Predictions of a model fitted to DFT

crystal, symmetry, functional, remark, top zone-centre optical mode [cm^-1]
Al3Ga3Cu3O13, P-1, ML-DFT-r2SCAN, without LO-TO splitting, 796
lead niobate, C2/c, ML-r2SCANh, without LO-TO splitting, 885